monoclinic LiSrAlN2 [P21/c] / ML-r2SCAN meta-GGA / modulus of rigidity (G): 74 GPa